1. ZrBeTeSe (Cc): ML-r2SCAN+rVV10 and r2SCAN largest thickness-shear coupling k² 1 %
2. Ba5TePtW2O15 (P2_1, monoclinic): ML-r2SCAN largest thickness-shear coupling k² 2 %
3. Cs3KRb4Te4 (P-62m, hexagonal): ML-r2SCAN+rVV10 and r2SCAN largest thickness-shear coupling k² 1 %
4. ZnHgRh4O8 (R3m, rhombohedral): ML-r2SCAN+U and HSE06 largest thickness-shear coupling k² 2 %